Machine-learning estimates, not calculations

Crystal, Theory, Remark, Work of separation W_sep [J m-2]
YB2(10-11) [P6/mmm]/In(110) [I4/mmm] interface, ML-estimated r2SCAN+rVV10, -, 1.84
CoB(110) [Pnma]/NiB(010) [Cmcm] interface, ML-estimated r2SCAN+rVV10, -, 3.97
Be(0001) [P6_3/mmc]/Ti5Te4(110) [I4/m] interface, ML-estimated r2SCAN+rVV10, -, 1.04
Pm-3m ScAl3(100) on P21/m HfTe3(001), ML-estimated r2SCAN+rVV10, -, 1.13
CuAl(001) [C2/m]/BaWO4(001) [I4_1/a] interface, ML-estimated r2SCAN+rVV10, this method failed a lab check: work of separation, 0.9
Ni3Sn4(20-1) [C2/m]/CoPt(101) [P4/mmm] interface, ML-estimated r2SCAN+rVV10, -, 2.88
P63/mmc Lu(10-10) on Pnma CaTiO3(010), ML-estimated r2SCAN+rVV10, this method failed a lab check: work of separation, 2.83
MgCu2(100) [Fd-3m]/HfS3(001) [P2_1/m] interface, ML-estimated r2SCAN+rVV10, this method failed a lab check: work of separation, 1.21